Estimates from a network trained on simulations for known or invented materials.

ML-r2SCAN meta-GGA predicts that Zn4Rh4Sr3 in Immm has an interband imaginary permittivity ε″ at 5 eV of 3.5.

ML-r2SCAN meta-GGA predicts that Ga10Ag2Sr in Fmmm has an interband imaginary permittivity ε″ at 5 eV of 3.1.

ML-r2SCAN meta-GGA predicts that ZnAlHo3Sr4SiC3 in R3 has an interband imaginary permittivity ε″ at 5 eV of 4.6.

ML-r2SCAN meta-GGA gives Ru8TiSi7 in Pm-3m an interband imaginary permittivity ε″ at 5 eV of 10.

ML-r2SCAN meta-GGA gives Au4Al4ZrMg in I4/mmm an interband imaginary permittivity ε″ at 5 eV of 6.0.

ML-r2SCAN+rVV10 gives RhCdLa in P3m1 an interband imaginary permittivity ε″ at 5 eV of 6.1.

ML-r2SCAN meta-GGA predicts that K3Bi4O12 in Im-3 has an interband imaginary permittivity ε″ at 5 eV of 1.7.

ML-r2SCAN meta-GGA predicts that ZnRu2 in Fd-3m has an interband imaginary permittivity ε″ at 5 eV of 7.5.

ML-r2SCAN+rVV10 gives Zn3AgBa2P4 in P-4m2 an interband imaginary permittivity ε″ at 5 eV of 9.

ML-r2SCAN meta-GGA predicts that Ba2Sr2Au in P4/mmm has an interband imaginary permittivity ε″ at 5 eV of 2.2.

ML-r2SCAN meta-GGA gives Ni5Fe15Zn24 in Immm an interband imaginary permittivity ε″ at 5 eV of 7.8.

ML-r2SCAN+rVV10 predicts that CaAgTe2 in I4/mmm has an interband imaginary permittivity ε″ at 5 eV of 9.